Surrogate-model predictions

When bilayer NiC4N2F8O4 is calculated with ML-r²SCAN+rVV10 (remark: this method failed a lab check), the W_sep is 0.182 J/m^2.

We ran ML-DD-RSH-CAM on a V_N center in Be2Sn2N3P in C2 (remark: further charges may be stable) and found that its transition level ε(+/0) measured from the VBM is 1.97 eV.

We ran ML-r²SCAN+rVV10 on Hf(0001) on NbN(110) (rock salt structure) (remark: this method failed a lab check) and found that its ideal work of separation is 4.41 J/m^2.

We ran ML-HSE06 + spin-orbit coupling on the junction between InxAl1−xAs (x = 0.0625) and AlxGa1−xAs (x = 0.1875) (substrate: In0.5625Al0.4375P(001)) (remark: this method failed a lab check) and found that its valence band step from the second layer to the first layer is -0.44 eV.

When the Au13Ga2(010) surface in P-1 is calculated with ML-r²SCAN+rVV10, the work function φ is 5.00 eV.

We ran ML-r²SCAN on CaNiIrSi2 in I-4m2 and found that its plasma energy ħω_p is 4.28 eV.

We ran ML-HSE06 on amorphous Si51Y44V5 oxide (remark: a learned potential made the glass) and found that its estimated band gap including tail states is 4.96 eV.

When amorphous As18Ge7Sn7Se68 is calculated with ML-r²SCAN (remark: a learned potential made the glass), the static relative permittivity εr is 10.6.